Estimated by a model fitted to DFT

formula, functional, remark, result
Pt (111) on Si-ended RuSi (111) (caesium chloride type), ML-r2SCAN+rVV10, "this method has passed no lab check, and failed one on pairs that react", interface separation energy 4.33 J/m²
R-3m Bi(0001) on Cmcm BaZnOS(110), ML-r2SCAN+rVV10, this method failed a lab check: work of separation, work of separation per unit area 0.51 J/m²
Pa (110) on top of TaMoN (001), ML-r2SCAN+rVV10, -, work of separation per unit area 2.95 J/m²
NbRu (111) on top of CuAu₃ (110), ML-r2SCAN+rVV10, -, work of separation per unit area 3.94 J/m²